# Learned estimates of DFT results for known or invented materials (not first-principles results)

## MnZr4N2 in Cmcm
ML-r2SCAN results
rigidity modulus: 101 GPa

## Nd3SmB3RuO13 in Cmcm, temperature: 300 K
ML-r2SCAN results
κ_lat without phonon-isotope scattering: 2.95 W/m-K

## amorphous Hf0.94Al0.06O0.79N0.79
ML-r2SCAN+rVV10 results
remark: a learned potential made the glass
formation energy E_f: -2.67 eV per atom

## SnPd2Sr2 in Fdd2
ML-r2SCAN results
bulk resistivity at room temperature: 88 μΩ cm

## CaY3Au8 in R3m, (0001) surface
ML-RPBE results
RPBE adsorption energy of CO: -0.65 eV

## In0.0625Ga0.9375As0.5625Sb0.4375/InxGa1−xAs (x = 0.3125) heterostructure on GaSb(001)
ML-HSE06 + SOC results
remark: this method failed a lab check
conduction band step from In0.0625Ga0.9375As0.5625Sb0.4375 to In0.3125Ga0.6875As: -0.28 eV

## MoAs2O7 in P2_1/c
ML-r2SCAN and HSE06 results
ε(0): 7.5

## Zr5Y2C8 in C2, (2 0 -1) facet
ML-r2SCAN results
surface energy σ: 1.57 J/m^2

## NbVZnO6 in P-31c
ML-r2SCAN results
effective mass of a hole (m*_h): 1.85 m_0

## YSbS4 in C2/m
ML-HSE06 results
estimated band gap: 1.09 eV

## amorphous (TiO2)0.83(La2O3)0.17
ML-r2SCAN+rVV10 results
remark: a learned potential made the glass
dens.: 4.78 g/cm³

## Si1−xGex (x = 0.46875)/Si1−xGex (x = 0.71875) heterostructure on GaAs(001)
ML-HSE06 + SOC results
remark: this method failed a lab check
conduction band step from Si0.53125Ge0.46875 to Si0.28125Ge0.71875: 0.25 eV

## CrMnCa2O6 in P-1, Cr/Mn site exchange, charge: 0
ML-r2SCAN+U results
formation energy of a pair of neighbouring anti-site defects: -0.08 eV

## SnCa2SiP4 in I-4
ML-r2SCAN+rVV10 results
estimated band gap: 1.82 eV

## a-HfO2 covered by crystalline TiN
ML-r2SCAN results
remark: a learned potential made the glass
W_sep (unrelaxed): 1.80 J/m^2

## TiGaO3 in P-31m
ML-DD-RSH-CAM with spin-orbit coupling results
estimated band gap: 4.25 eV